amorphous As60Al30Mg10 oxide by ML-r2SCAN (remark: a learned potential made the glass) => formation energy -2.36 eV per atom
Ca2RuIn in P3m1 by ML-r2SCAN => room-temperature resistivity 37.8 μΩ-cm
NaSiGe3BrN2O8 in P3 by ML-r2SCAN+rVV10 => predicted electronic band gap 3.08 eV
rhombohedral perovskite-type LaAlO3 (11−20)–K (110) interface by ML-r2SCAN+rVV10 (remark: this method failed a lab check) => reversible work per unit area to separate the interface into two free surfaces 0.48 J/m^2
SmPdAl in P63/mmc, (11-24) face by ML-r2SCAN => electron work function 3.48 eV
PtAl2V2Te7 in C2221 by ML-r2SCAN => m_e* 2.42 m_0
Sr8W7N24Te in P1 by ML-r2SCAN => ε_elec from r2SCAN 6.77
CdCu2Si3 in P6/mmm by ML-r2SCAN => room-temperature resistivity 14.2 μΩ-cm
CsTl5Br6 in C2/m by ML-r2SCAN+rVV10 => hole effective mass 0.81 m_0
In(SeO3)(OH) in P-1, Cd on In's site by ML-r2SCAN with HSE06 band edges (remark: further charges may be stable) => acceptor ionization energy (0/1-) 1.57 eV
cubic MgRh2O4 (111) deposited on tetragonal Zr3GeO8 (101) by ML-r2SCAN+rVV10 (remark: this method failed a lab check) => work per unit area to separate the interface into two free surfaces 2.93 J/m^2
X2 oxyorthosilicate-type Y2SiO5 (−111)–Ni (001) interface by ML-r2SCAN+rVV10 with HSE06 band edges => n-type Schottky barrier height 2.95 eV